Estimated by a model fitted to DFT

| Compound | Symmetry | Case | Functional | Result |
|---|---|---|---|---|
| monoclinic ZrO2 | - | Zr vacancy beside As in place of one Zr atom | surrogate HSE06 | pair binding energy for a Fermi level at mid-gap 1.59 eV |
| α-Al2O3 | R-3c | complex of Fe on the Al sublattice and Ga on the Al sublattice at nearest-neighbour separation | ML-estimated HSE06 | binding energy at E_F = the valence band's top -0.18 eV |
| HfZrO4 | Pc | Mg on Zr's site next to Mn on Hf's site, an ordered alloy | surrogate HSE06 | binding energy in the neutral charge state 0.74 eV |
| 3C-SiC | - | first-neighbour pair formed by the C_Si substitutional defect and Cl substituting for C | estimated HSE06 | binding energy at E_F = mid-gap 1.85 eV |
| monoclinic HfO2 | - | Sn substituting for Hf immediately neighbouring As occupying one Hf site | surrogate HSE06 | binding energy (positive if they attract) (Fermi level at mid-gap) 0.19 eV |
| diamond | - | Hf occupying one C site in the first coordination shell of interstitial Na | ML-estimated HSE06 | neutral binding energy 0.41 eV |
| cubic In2O3 | - | nearest-neighbour pair of the Mn_i defect and W occupying one In site | estimated HSE06 | binding energy (positive if they attract) (W_In(+3) + Mn_i(0) → W_In–Mn_i(+3)) 0.24 eV |
| wurtzite GaN | P63mc | Cu_Ga-V_N complex | ML-HSE06 | complex binding energy for total charge +1 2.36 eV |
| zinc-blende GaAs | - | Mo atom occupying a Ga site beside B in place of one Ga atom | ML-HSE06 | complex binding energy, B_Ga(0) + Mo_Ga(+2) → B_Ga–Mo_Ga(+2) -0.04 eV |
| cubic Sc2O3 | - | one Ni atom in an interstitial position paired with the O vacancy at nearest-neighbour distance | ML-estimated HSE06 | binding energy with pair and constituents neutral 0.97 eV |
| rocksalt magnesia | - | complex of Ga substituting for Mg and a vanadium interstitial defect | ML-HSE06 | binding energy for (Ga_Mg–vanadium_i)^{3+} formed from Ga_Mg^{+} + vanadium_i^{2+} (positive if bound) -0.65 eV |
| diamond cubic Si | - | Cl_i-O_i complex | ML-HSE06 | binding energy (positive if they attract) (Fermi level at the valence band's top) 0.72 eV |